Approximate values from a learned model for known or invented materials (not calculations)

- non-crystalline ZnO–P₂O₅–ZrO₂–Al₂O₃ (53.5 mol% ZnO, 21.7 mol% P₂O₅, 19.1 mol% ZrO₂, 5.7 mol% Al₂O₃): ML-r2SCAN+rVV10 (remark: a learned potential made the glass) formation energy -2.52 eV/atom
- amorphous Al49Si27Zn20P4 oxide: ML-r2SCAN+rVV10 (remark: a learned potential made the glass) formation energy -2.83 eV/atom
- amorphous Co69Ta14Ca10Ge7: ML-r2SCAN meta-GGA (remark: a learned potential made the glass) formation energy 0.07 eV/atom
- amorphous Na56Al32P12 oxide: ML-r2SCAN+rVV10 (remark: a learned potential made the glass) formation energy -2.64 eV/atom
- amorphous Ge32Ca34Se34: ML-r2SCAN+rVV10 (remark: a learned potential made the glass) formation energy -0.97 eV/atom
- non-crystalline ZrO₂–HfO₂–La₂O₃–SiO₂ (51.4 mol% ZrO₂, 29.5 mol% HfO₂, 9.3 mol% La₂O₃, 9.8 mol% SiO₂): ML-r2SCAN+rVV10 (remark: a learned potential made the glass) formation energy -3.66 eV/atom
- non-crystalline ZnO–CaO (74 mol% ZnO, 26 mol% CaO): ML-r2SCAN+rVV10 (remark: a learned potential made the glass) formation energy -1.93 eV/atom
- amorphous Al50Hf32Zr18 oxynitride with 21% N: ML-r2SCAN+rVV10 (remark: a learned potential made the glass) formation energy -3.02 eV/atom
- non-crystalline Lu₂O₃–Sc₂O₃–SiO₂ (80.4 mol% Lu₂O₃, 6.5 mol% Sc₂O₃, 13.1 mol% SiO₂): ML-r2SCAN+rVV10 (remark: a learned potential made the glass) formation energy -3.67 eV/atom
- amorphous C24Ta45B17Hf14 at 3.048 g/cm³: ML-r2SCAN+rVV10 (remark: a learned potential made the glass) formation energy 0.06 eV/atom
- non-crystalline SnO₂-ZnO-In₂O₃ (molar ratio 50:36.4:13.6): ML-r2SCAN+rVV10 (remark: a learned potential made the glass) formation energy -1.71 eV/atom
- a-W₇₂Ni₈B₂₀ (at.%): ML-r2SCAN meta-GGA (remark: a learned potential made the glass) formation energy 0.18 eV/atom